Surrogate-model predictions

cubic Pd<sub>3</sub>Sn (100) on top of cubic YPd<sub>3</sub> (100) by ML-estimated r2SCAN+rVV10 → work of interfacial separation 4.15 J m-2
P4/mmm PdHg(110) on P42/n Nb3Si(100) by ML-estimated r2SCAN+rVV10 → work of interfacial separation 2.85 J m-2
I222 Ag2BaSnS4(001) on P63mc CdS(11-20) by ML-estimated r2SCAN+rVV10 → work of interfacial separation 0.71 J m-2
cubic Nb<sub>3</sub>Pt (110) on top of orthorhombic Y<sub>3</sub>TaO<sub>7</sub> (100) by ML-estimated r2SCAN+rVV10 (remark: this method failed a lab check: work of separation) → work of interfacial separation 2.56 J m-2
interface between Ga (010) and AlPO<sub>4</sub> (10−12) (berlinite structure) by ML-estimated r2SCAN+rVV10 (remark: this method failed a lab check: a work of adhesion's change between two substrates) → work of separation (WoS) 0.45 J m-2
rhombohedral CdCN<sub>2</sub> (01-12) on top of rhombohedral RbDyS<sub>2</sub> (0001) by ML-estimated r2SCAN+rVV10 → work of interfacial separation 0.22 J m-2
tetragonal Mo<sub>2</sub>B (101) on top of tetragonal MnPt (001) by ML-estimated r2SCAN+rVV10 → work of interfacial separation 4.55 J m-2
cubic TiTc (100) on top of cubic LaPb<sub>3</sub> (100) by ML-estimated r2SCAN+rVV10 → work of interfacial separation 2.68 J m-2
cubic HoTl (110) on top of tetragonal RuO<sub>2</sub> (101) by ML-estimated r2SCAN+rVV10 → work of interfacial separation 3.49 J m-2
Im-3m Nb(110) on P6/mmm LaGa2(0001) by ML-estimated r2SCAN+rVV10 → work of interfacial separation 3.4 J m-2
orthorhombic Pd<sub>3</sub>B (110) on top of cubic Ca<sub>3</sub>SnO (100) by ML-estimated r2SCAN+rVV10 (remark: this method failed a lab check: work of separation) → work of interfacial separation 1.93 J m-2
hexagonal Ti<sub>3</sub>Al (0001) on top of hexagonal NiSb (10-10) by ML-estimated r2SCAN+rVV10 → work of interfacial separation 2.5 J m-2
cubic MgPd (110) on top of rhombohedral Ba<sub>2</sub>BiSbO<sub>6</sub> (10-14) by ML-estimated r2SCAN+rVV10 (remark: this method failed a lab check: work of separation) → work of interfacial separation 1.49 J m-2
orthorhombic CrB<sub>4</sub> (101) on top of tetragonal Ir<sub>3</sub>Si (110) by ML-estimated r2SCAN+rVV10 → work of interfacial separation 4.91 J m-2
hexagonal Tl (0001) on top of SiO<sub>2</sub> (001) (P4<sub>1</sub>2<sub>1</sub>2) by ML-estimated r2SCAN+rVV10 (remark: this method failed a lab check: work of separation) → work of interfacial separation 0.77 J m-2
hexagonal NbSe<sub>2</sub> (0001) on top of rhombohedral RbNdO<sub>2</sub> (0001) by ML-estimated r2SCAN+rVV10 (remark: this method failed a lab check: work of separation) → work of interfacial separation 0.55 J m-2